Estimates from a network trained on simulations for materials that may not exist (not calculations):

interface between YCu2 and InGaAs2(001)
functional: ML-DFT-r2SCAN
interface energy E_int: -1.0 J m⁻²

monolayer TiS3 on Cu3Au(111)
functional: ML-r2SCAN+rVV10
energy per unit area to separate the interface into unrelaxed slabs: 1.0 J m⁻²